{"compound": "a-SiO2/a-HfO2 interface with Sn–Li oxide interlayer (cation ratio 75:25)", "method": "ML-r2SCAN", "remark": "a learned potential made the glass; this method failed a lab check; the HfO2 is largely crystalline", "Vt shift [V]": -0.27}
{"compound": "amorphous SiO2/HfO2 with a dipole layer of Po oxide", "method": "ML-r2SCAN", "remark": "a learned potential made the glass; this method failed a lab check; the HfO2 is largely crystalline", "Vt shift [V]": -0.84}
{"compound": "amorphous SiO2/HfO2 with an oxide layer of 50% Be and 50% Yb", "method": "ML-r2SCAN", "remark": "a learned potential made the glass; this method failed a lab check; the HfO2 is largely crystalline", "Vt shift [V]": -0.14}
{"compound": "a-SiO2/a-HfO2 interface with Sc–Po oxide interlayer (cation ratio 75:25)", "method": "ML-r2SCAN", "remark": "a learned potential made the glass; this method failed a lab check; the HfO2 is largely crystalline", "Vt shift [V]": -0.56}
{"compound": "amorphous SiO2/HfO2 interface with 10.9×10¹⁴ cations per cm² (50% Nb, 50% Ho) added as an oxide layer", "method": "ML-r2SCAN", "remark": "a learned potential made the glass; this method failed a lab check; the HfO2 is largely crystalline", "Vt shift [V]": -0.14}
{"compound": "amorphous SiO2/HfO2 with an oxide layer of 75% Pr and 25% W", "method": "ML-r2SCAN", "remark": "a learned potential made the glass; this method failed a lab check; the HfO2 is largely crystalline", "Vt shift [V]": -0.46}
{"compound": "a-SiO2/a-HfO2 interface with Pa–V oxide interlayer (cation ratio 75:25)", "method": "ML-r2SCAN", "remark": "a learned potential made the glass; this method failed a lab check; the HfO2 is largely crystalline", "Vt shift [V]": -0.26}
{"compound": "amorphous SiO2/HfO2 with an oxide layer of 75% Dy and 25% Sr", "method": "ML-r2SCAN", "remark": "a learned potential made the glass; this method failed a lab check; the HfO2 is largely crystalline", "Vt shift [V]": -0.62}
{"compound": "a-SiO2/a-HfO2 interface with Ca–Lu oxide interlayer (cation ratio 75:25)", "method": "ML-r2SCAN", "remark": "a learned potential made the glass; this method failed a lab check; the HfO2 is largely crystalline", "Vt shift [V]": -0.74}
{"compound": "a-SiO2/a-HfO2 interface with Ho–Gd oxide interlayer (cation ratio 75:25)", "method": "ML-r2SCAN", "remark": "a learned potential made the glass; this method failed a lab check; the HfO2 is largely crystalline", "Vt shift [V]": -0.37}
{"compound": "amorphous SiO2/HfO2 with an oxide layer of 50% Sc and 50% W", "method": "ML-r2SCAN", "remark": "a learned potential made the glass; this method failed a lab check; the HfO2 is largely crystalline", "Vt shift [V]": -0.14}
{"compound": "a-SiO2/a-HfO2 interface with La–Th oxide interlayer (cation ratio 75:25)", "method": "ML-r2SCAN", "remark": "a learned potential made the glass; this method failed a lab check; the HfO2 is largely crystalline", "Vt shift [V]": -0.58}
{"compound": "a-SiO2/a-HfO2 interface with Pm–Ta oxide interlayer (cation ratio 75:25)", "method": "ML-r2SCAN", "remark": "a learned potential made the glass; this method failed a lab check; the HfO2 is largely crystalline", "Vt shift [V]": -0.40}
{"compound": "amorphous SiO2/HfO2 with an oxide layer of 50% Nd and 50% Lu", "method": "ML-r2SCAN", "remark": "a learned potential made the glass; this method failed a lab check; the HfO2 is largely crystalline", "Vt shift [V]": -0.42}
{"compound": "a-SiO2/a-HfO2 interface with Na–Yb oxide interlayer (cation ratio 75:25)", "method": "ML-r2SCAN", "remark": "a learned potential made the glass; this method failed a lab check; the HfO2 is largely crystalline", "Vt shift [V]": -1.34}
{"compound": "a-SiO2/a-HfO2 interface with Tb–Sm oxide interlayer (cation ratio 75:25)", "method": "ML-r2SCAN", "remark": "a learned potential made the glass; this method failed a lab check; the HfO2 is largely crystalline", "Vt shift [V]": -0.44}
{"compound": "a-SiO2/a-HfO2 interface with Sr–Zr oxide interlayer (cation ratio 50:50)", "method": "ML-r2SCAN", "remark": "a learned potential made the glass; this method failed a lab check; the HfO2 is largely crystalline", "Vt shift [V]": -0.69}
{"compound": "a-SiO2/a-HfO2 interface with Li–Ta oxide interlayer (cation ratio 50:50)", "method": "ML-r2SCAN", "remark": "a learned potential made the glass; this method failed a lab check; the HfO2 is largely crystalline", "Vt shift [V]": -0.63}
{"compound": "amorphous SiO2/HfO2 with an oxide layer of 75% Nd and 25% V", "method": "ML-r2SCAN", "remark": "a learned potential made the glass; this method failed a lab check; the HfO2 is largely crystalline", "Vt shift [V]": -0.44}
{"compound": "a-SiO2/a-HfO2 interface with Ta–La oxide interlayer (cation ratio 75:25)", "method": "ML-r2SCAN", "remark": "a learned potential made the glass; this method failed a lab check; the HfO2 is largely crystalline", "Vt shift [V]": -0.26}
{"compound": "a-SiO2/a-HfO2 interface with Cs–Sc oxide interlayer (cation ratio 50:50)", "method": "ML-r2SCAN", "remark": "a learned potential made the glass; this method failed a lab check; the HfO2 is largely crystalline", "Vt shift [V]": -1.09}
{"compound": "a-SiO2/a-HfO2 interface with Ge–Ac oxide interlayer (cation ratio 75:25)", "method": "ML-r2SCAN", "remark": "a learned potential made the glass; this method failed a lab check; the HfO2 is largely crystalline", "Vt shift [V]": -0.25}
{"compound": "a-SiO2/a-HfO2 interface with V–Ga oxide interlayer (cation ratio 75:25)", "method": "ML-r2SCAN", "remark": "a learned potential made the glass; this method failed a lab check; the HfO2 is largely crystalline", "Vt shift [V]": -0.11}
{"compound": "amorphous SiO2/HfO2 with an oxide layer of 50% Lu and 50% Sc, at 3.6×10¹⁴ cations/cm²", "method": "ML-r2SCAN", "remark": "a learned potential made the glass; this method failed a lab check; the HfO2 is largely crystalline", "Vt shift [V]": -0.19}